A fitted model's guesses for known or invented materials (not calculations)

Within ML-r2SCAN+rVV10, K (110) in contact with orthorhombic perovskite-structured LaGaO$_{3}$ (010) is found to have a metal–substrate distance of 1.23 Å.
Within ML-r2SCAN+rVV10, CuAu(101) on PtSi(011) (MnP structure) is found to have a metal–substrate distance of 1.80 Å.
Au (001) in contact with scheelite-structured BaWO$_{4}$ (101) was studied in ML-r2SCAN+rVV10, where its metal–substrate distance equals 2.58 Å.
Rh (001) in contact with B-terminated aluminium diboride-structured MgB$_{2}$ (0001) was studied in ML-r2SCAN+rVV10, where its metal–substrate distance equals 1.70 Å.
Within ML-r2SCAN+rVV10, CuZn(110) on Ca-ended CaTiO3(010) (orthorhombic perovskite structure) is found to have a metal–substrate distance of 2.55 Å.
Within ML-r2SCAN+rVV10, Rh (001) in contact with TaN-terminated TaN (11$\bar{2}$1) (ε-TaN type) is found to have a metal–substrate distance of 1.90 Å.
Within ML-r2SCAN+rVV10, Ta (110) in contact with Zr-terminated aluminium diboride-structured ZrB$_{2}$ (0001) is found to have a metal–substrate distance of 2.66 Å.
Cu (001) in contact with trigonal boria-structured B$_{2}$O$_{3}$ (01$\bar{1}$1) was studied in ML-r2SCAN+rVV10, where its metal–substrate distance equals 2.24 Å.
Li(110) on Ti-ended Ti2SC(0001) (211 MAX structure) was studied in ML-r2SCAN+rVV10, where its metal–substrate distance equals 2.54 Å.
Within ML-r2SCAN+rVV10, Rh (001) in contact with W-terminated CuAl2-structured W$_{2}$B (001) is found to have a metal–substrate distance of 2.06 Å.
Within ML-r2SCAN+rVV10, Ag (001) in contact with lithium niobate-structured LiTaO$_{3}$ (11$\bar{2}$0) is found to have a metal–substrate distance of 2.01 Å.
Within ML-r2SCAN+rVV10, RuAl (110) in contact with berlinite-structured AlPO$_{4}$ (10$\bar{1}$2) is found to have a metal–substrate distance of 1.71 Å.
Sn(100) on LaOBr(001) (matlockite structure) was studied in ML-r2SCAN+rVV10, where its metal–substrate distance equals 3.52 Å.
Pt$_{3}$Sn (111) in contact with Si-terminated A15-structured Mo$_{3}$Si (110) was studied in ML-r2SCAN+rVV10, where its metal–substrate distance equals 1.74 Å.
Pd (001) in contact with anti-rutile-structured Ti$_{2}$N (110) was studied in ML-r2SCAN+rVV10, where its metal–substrate distance equals 1.44 Å.
Ir (001) in contact with wolframite-structured MgWO$_{4}$ (010) was studied in ML-r2SCAN+rVV10, where its metal–substrate distance equals 2.14 Å.